The numbers that follow are not calculations or measurements: all are machine-learned estimates of what the specified method would give. Some random noise has been added.

The short answer is that the ML-predicted r2SCAN work of separation (relaxed, with the impurity staying on whichever surface gives the lower energy) for the Fe(110)/delafossite-type PtCoO2(11-20) interface with 8.7 atoms/nm² of Mg (remark: not checked against measurements) is about 2.3 J/m2.
The ML-predicted r2SCAN number for the relaxed work of adhesion of the Cu(111)/rock salt-type ZrC(001) interface after the addition of N at a dose of 1.1e15 cm^-2 (remark: not checked against measurements) is 1.0 J/m².
For the Be(0001)/B-ended NbB2(0001) (aluminium diboride structure) boundary decorated with 13.7 atoms of H per square nanometre (remark: not checked against measurements), the relaxed adhesion energy (work per area to split the interface, minimized over which surface keeps the impurity) expected from ML-predicted r2SCAN is 0.05 J/m2.
For Pt(111) on MgGa2O4(001) (spinel structure) with an amount of Ti equivalent to 0.81 ML trapped beneath the film (remark: this method failed a lab check: a work of adhesion's change between two substrates), ML-predicted r2SCAN+rVV10 gives the relaxed work of separation as 2.4 J/m².
ML-predicted r2SCAN predicts the relaxed separation work (lower of the values for leaving the impurity on the film or on the substrate) for Mo(110) bonded to TaN-ended ε-Fe2N-type Ta2N(10-11) with 10.6 atoms/nm² of Ti in between (remark: not checked against measurements) to be 3.8 J/m².
The ML-predicted r2SCAN functional places the impurity-modified work of separation for a layer of Sn(100) on a substrate of Nb2O5(111) (B-type pentoxide structure) with 3.0 atoms of H per square nanometre sandwiched between them (remark: not checked against measurements) at 0.2 J/m2.
Entry for the Ag(111)/Mo5Si3(101) (W5Si3 structure) junction incorporating O impurities at 3.8e14 cm⁻² (remark: this method has passed no lab check, and failed one on pairs that react): ML-predicted r2SCAN+rVV10 relaxed adhesion energy (work per area to split the interface, minimized over which surface keeps the impurity) = about 1.69 J/m2.
The ML-predicted r2SCAN+rVV10 value of the interfacial work of separation (both surfaces relaxed, impurity retained by the one that binds it more strongly) for Mo(110)/Ru-ended RuSi(111) (caesium chloride structure) with P at a coverage of 3/4 ML between film and substrate (remark: this method has passed no lab check, and failed one on pairs that react) is 3.3 J/m².
Note on the Ag(111)/TaN-ended ε-Fe2N-type Ta2N(11-21) interface with H impurities at 9.8e14 cm⁻² (remark: not checked against measurements): relaxed separation work (lower of the values for leaving the impurity on the film or on the substrate) with ML-predicted r2SCAN is about 1.3 J/m2.
For the work of separation (relaxed separated slabs minus the joined interface, per unit area, with the impurity on its preferred side) for an overlayer of Rh(111) on Li2O(111) (antifluorite structure) with 3/4 ML of F at the buried interface (remark: not checked against measurements), the ML-predicted r2SCAN value is 0.3 J/m².
The table lists the ML-predicted r2SCAN work of separation (relaxed separated slabs minus the joined interface, per unit area, with the impurity on its preferred side) for an interface holding a sheet density of 4.7e14 B atoms per cm² between Cr(110) and La2O3(0001) (A-type sesquioxide structure) (remark: not checked against measurements) as 1.65 J/m2.
The predicted interfacial work of separation (both surfaces relaxed, impurity retained by the one that binds it more strongly) for W(110)/Ta-ended tungsten carbide-type TaN(10-12) with 1.4e15 atoms/cm² of O between film and substrate (remark: this method has passed no lab check, and failed one on pairs that react), using ML-predicted r2SCAN+rVV10, is about 1.2 J/m2.
The entry for the interface between TiN(001) and TiO2-ended cubic perovskite-type SrTiO3(001) containing an amount of O equivalent to 1/3 ML (remark: this method failed a lab check: a work of adhesion's change between two substrates) records the ML-predicted r2SCAN+rVV10 relaxed separation work (lower of the values for leaving the impurity on the film or on the substrate) as about 0.90 J/m2.
For SiO2(101) (α-cristobalite structure) covered first with a sheet density of 7.3e14 B atoms per cm² and then with Au(001) (remark: not checked against measurements), we find the ML-predicted r2SCAN relaxed adhesion energy (work per area to split the interface, minimized over which surface keeps the impurity) to be about 0.1 J/m2.
[ML-predicted r2SCAN] The work of adhesion (energy per area to part the interface into relaxed surfaces, leaving the impurity where the energy is lower) for Ag(111)/Ca-ended orthorhombic perovskite-type CaSnO3(010) with 7.5 atoms of B per square nanometre between film and substrate (remark: not checked against measurements) is 1.53 J/m².
As for ZrO2(001) (tetragonal zirconia structure) coated with Ag(111), with F at a coverage of 0.67 ML at the boundary (remark: this method failed a lab check: a work of adhesion's change between two substrates), the separation energy per unit area (after relaxation, impurity kept on the side that minimizes the energy) with ML-predicted r2SCAN+rVV10 comes out at 1.3 J/m2.
Q: What is the ML-predicted r2SCAN+rVV10 relaxed work of separation for the Fe(110)/WO3(001) (monoclinic tungsten trioxide structure) stack with Ti at a dose of 7.4e14 cm^-2 between the layers (remark: this method failed a lab check: a work of adhesion's change between two substrates)? A: 2.2 J/m2.
The ML-predicted r2SCAN+rVV10 value of the relaxed separation energy per unit area for an overlayer of In(101) on rock salt-type HfN(001) with Cl at an areal density of 6.2 nm^-2 at the buried interface (remark: this method has passed no lab check, and failed one on pairs that react) is 0.70 J/m².
